Crystal & Space group & Case & Method & Defect's deepest level, from the nearer band edge [eV] \\
\hline
C$_9$GeSi$_8$ & P6$_3$cm & hydrogen interstitial & ML-r²SCAN+rVV10, against HSE06's band edges & 1.22 \\